Compound; Functional; Remark; Energy of formation ΔEf [eV per atom]
amorphous 59SiO₂–22CaO–19MgO (mol%); ML-r2SCAN+rVV10; a learned potential made the glass; -3.09
a-Ge₇₀B₁₉Cr₁₁ (2.608 g/cm3); ML-r2SCAN+rVV10; a learned potential made the glass; 0.34
amorphous Al67Mg33 oxynitride with 20% N; ML-r2SCAN+rVV10; a learned potential made the glass; -2.72
amorphous 42.3La₂O₃–20.3B₂O₃–37.4SiO₂ (mol%); ML-r2SCAN+rVV10; a learned potential made the glass; -3.37
amorphous Zn73In18Co9 oxide; ML-r2SCAN+rVV10; a learned potential made the glass; -1.61
amorphous 49.5SrO–43SiO₂–7.5Y₂O₃ (mol%); ML-r2SCAN+rVV10; a learned potential made the glass; -3.32
a-Si₇₈N₁₅B₇ (2.483 g/cm3); ML-r2SCAN+rVV10; a learned potential made the glass; 0.02
a-Mg₅₉N₄₁ (2.652 g/cm3); ML-r2SCAN+rVV10; a learned potential made the glass; -0.77
amorphous 68.8Al₂O₃–8.3B₂O₃–16.5GeO₂–6.4Y₂O₃ (mol%); ML-r2SCAN+rVV10; a learned potential made the glass; -3.04
amorphous Si49Y27B16Al8 oxide; ML-r2SCAN+rVV10; a learned potential made the glass; -3.17
amorphous As₁₉In₅Ga₇₆ alloy; ML-r2SCAN+rVV10; a learned potential made the glass; 0.02
a-Ge₂₀Sb₃₆S₄₄; ML-r2SCAN+rVV10; a learned potential made the glass; -0.12